Estimates for ideal, clean interfaces

## film of FeAl6 (001) (Cmcm) on ceria (111) (Fm-3m)
estimated r2SCAN+rVV10 results
remark: this method failed a lab check: work of separation
work of separation: 2.3 J/m^2

## Fm-3m Pt(111) on I-42m Cu2CdSnTe4(101)
estimated r2SCAN+rVV10 results
remark: this method failed a lab check: work of separation
work of separation: 2.31 J/m^2

## CuPd (110)/lithium oxide (111) (antifluorite type)
estimated r2SCAN+rVV10 results
remark: this method failed a lab check: a work of adhesion's change between two substrates
work of separation: 0.87 J/m^2

## film of lithium sulfide (110) (Fm-3m) on tricalcium tungstate (10-1) (P21/c)
estimated r2SCAN+rVV10 results
work of separation: 1.18 J/m^2

## film of Ir3Si (110) (I4/mcm) on copper tantalum sulfide (100) (P-43m)
estimated r2SCAN+rVV10 results
remark: this method failed a lab check: work of separation
work of separation: 2.09 J/m^2

## film of niobium diarsenide (20-1) (C2/m) on Gd2BiO2 (001) (I4/mmm)
estimated r2SCAN+rVV10 results
work of separation: 2.68 J/m^2

## film of cobalt disulfide (100) (Pa-3) on vanadium (100) (Im-3m)
estimated r2SCAN+rVV10 results
work of separation: 4.59 J/m^2

## film of ZrRh3 (111) (Pm-3m) on pentaniobium trisilicide (101) (I4/mcm)
estimated r2SCAN+rVV10 results
work of separation: 4.68 J/m^2